Machine-learning estimates, not calculations

Q: What does estimated r2SCAN+rVV10 give for I-42m Cu2CdSiTe4(001)/Fdd2 Ba3P4(100)?
A: The interface separation energy is 0.69 J/m².

Task: estimate the estimated r2SCAN+rVV10 result for P63/mmc Ti3AlC2(0001)/P6/mmm LaGa2(0001).
Answer: interface separation energy 3.57 J/m²

Q: What does estimated r2SCAN+rVV10 give for P63/mmc Lu(10-11)/P63/mmc K3Sb(0001) (remark: this method failed a lab check: work of separation)?
A: The interface separation energy is 0.66 J/m².

Task: estimate the estimated r2SCAN+rVV10 result for Pm-3m SrHg(100)/Fm-3m RbF(100) (remark: this method failed a lab check: work of separation).
Answer: interface separation energy 0.66 J/m²

Q: What does estimated r2SCAN+rVV10 give for P63/mcm Ti5Si3(10-11)/Pnma Pd3B(001)?
A: The interface separation energy is 3.82 J/m².

Q: What does estimated r2SCAN+rVV10 give for P-6m2 MoC(10-10)/Fm-3m CsH(100) (remark: this method failed a lab check: work of separation)?
A: The interface separation energy is 0.56 J/m².

Task: estimate the estimated r2SCAN+rVV10 result for F-43m LiAlGe(110) on P4/nmm LaCuOSe(102).
Answer: interface separation energy 1.01 J/m²

Q: What does estimated r2SCAN+rVV10 give for Pm-3m YAg(100)/P63/mmc GaS(0001) (remark: this method failed a lab check: work of separation)?
A: The interface separation energy is 1.13 J/m².

Q: What does estimated r2SCAN+rVV10 give for R-3c LaAlO3(01-12)/Fm-3m Mg2Ge(111)?
A: The interface separation energy is 1.18 J/m².

Task: estimate the estimated r2SCAN+rVV10 result for Fm-3m Co2MnGa(111)/I4/mmm Pr2O2Te(101) (remark: this method failed a lab check: work of separation).
Answer: interface separation energy 1.58 J/m²

Task: estimate the estimated r2SCAN+rVV10 result for P42/mnm CrO2(100)/R-3c TeO3(11-20) (remark: this method failed a lab check: work of separation).
Answer: interface separation energy 2.93 J/m²

Q: What does estimated r2SCAN+rVV10 give for Fe(110) on top of corundum-type In2O3(01−12) (remark: this method failed a lab check: a work of adhesion's change between two substrates)?
A: The work of interfacial separation per unit area is 2.49 J/m².

Q: What does estimated r2SCAN+rVV10 give for Fm-3m Ir(111)/I-42m Ag2BaGeS4(110) (remark: this method failed a lab check: work of separation)?
A: The interface separation energy is 1.69 J/m².

Task: estimate the estimated r2SCAN+rVV10 result for Pa-3 MgSe2(100)/Fm-3m CaS(100).
Answer: interface separation energy 0.38 J/m²

Q: What does estimated r2SCAN+rVV10 give for Pnma YScO3(001)/Pnma LaScO3(100)?
A: The interface separation energy is 3.01 J/m².

Q: What does estimated r2SCAN+rVV10 give for Pm-3n Mo3Si(111)/P63/mmc BN(0001) (remark: this method failed a lab check: work of separation)?
A: The interface separation energy is 0.87 J/m².

Task: estimate the estimated r2SCAN+rVV10 result for Pnma NiGe(001)/I4/mmm Na2HgO2(001) (remark: this method failed a lab check: work of separation).
Answer: interface separation energy 0.62 J/m²

Q: What does estimated r2SCAN+rVV10 give for P63/mmc NiAs(10-11)/Pnma ZrGe(001)?
A: The interface separation energy is 2.63 J/m².

Task: estimate the estimated r2SCAN+rVV10 result for Pm-3m TmIn3(100) on F-43m InSb(100) (remark: this method failed a lab check: work of separation).
Answer: interface separation energy 1.44 J/m²

Q: What does estimated r2SCAN+rVV10 give for Fm-3m Pt(111)/Pm-3m ZrIr3(110)?
A: The interface separation energy is 4.72 J/m².

Q: What does estimated r2SCAN+rVV10 give for Fm-3m Rh(110)/Cmce KO(110) (remark: this method failed a lab check: work of separation)?
A: The interface separation energy is 1.45 J/m².

Task: estimate the estimated r2SCAN+rVV10 result for P-3m1 CaCd2P2(10-11)/R-3m KTbS2(10-14).
Answer: interface separation energy 0.7 J/m²

Task: estimate the estimated r2SCAN+rVV10 result for Pm-3m TbMg(100)/Pm-3m PdCu3(111).
Answer: interface separation energy 3 J/m²

Task: estimate the estimated r2SCAN+rVV10 result for Pm-3m ZrRh3(110)/R-3m Ba3V2O8(0001) (remark: this method failed a lab check: work of separation).
Answer: interface separation energy 1.09 J/m²

Q: What does estimated r2SCAN+rVV10 give for P6/mmm HfB2(10-11) on Pm-3m LaZn(110)?
A: The interface separation energy is 2.81 J/m².

Q: What does estimated r2SCAN+rVV10 give for P21/m ZrTe3(001)/Fm-3m LaH2(110)?
A: The interface separation energy is 1.32 J/m².

Task: estimate the estimated r2SCAN+rVV10 result for Re(0001) on top of Sr-terminated SrMoO3(001) (remark: this method has passed no lab check, and failed one on pairs that react).
Answer: work of interfacial separation per unit area 1.33 J/m²

Task: estimate the estimated r2SCAN+rVV10 result for Pm-3m ThTe(110) on P63/mmc Tc(10-11).
Answer: interface separation energy 3.19 J/m²

Task: estimate the estimated r2SCAN+rVV10 result for P21/c Pt5Se4(001)/P-62m Pd2Si(10-10).
Answer: interface separation energy 2.03 J/m²

Q: What does estimated r2SCAN+rVV10 give for P4/mbm Ta3B2(110)/P42/nmc HfO2(100) (remark: this method failed a lab check: work of separation)?
A: The interface separation energy is 2.41 J/m².

Q: What does estimated r2SCAN+rVV10 give for Al(111) on top of MoB(110) (remark: this method has passed no lab check, and failed one on pairs that react)?
A: The work of interfacial separation per unit area is 2.97 J/m².

Task: estimate the estimated r2SCAN+rVV10 result for Pmmn Ag3Sn(001)/R-3c Ni3C(11-23).
Answer: interface separation energy 2.59 J/m²